Within ML-r²SCAN, Hf7Ti3O20 (Cmmm) is found to have a low-frequency dielectric constant of 39.2.